At the ML-r²SCAN level, trigonal Ag3Fe9Mg4Hf8 (P-3m1) shows a daylight through a 10 nm film of 24.1 %.
According to ML-r²SCAN, W3PtC2 (P-6m2) has a daylight through a 10 nm film of 20.2 %.
According to ML-r²SCAN, tetragonal HfMg2Ge9 (P4/mmm) has a daylight through a 10 nm film of 11.6 %.
At the ML-r²SCAN level, orthorhombic InPtIrSb (Pmn21) shows a daylight through a 10 nm film of 27.1 %.
According to ML-r²SCAN, hexagonal Al3Pd2CoHf3 (P-62m) has a daylight through a 10 nm film of 19.1 %.
According to ML-r²SCAN, orthorhombic PtLaO3 (Pnma) has a daylight through a 10 nm film of 65.1 %.
At the ML-r²SCAN level, tetragonal Au3AlNi4La2 (P-4m2) shows a daylight through a 10 nm film of 25.7 %.
At the ML-r²SCAN+rVV10 level, monoclinic BiY5Te5 (C2/m) shows a daylight through a 10 nm film of 62.1 %.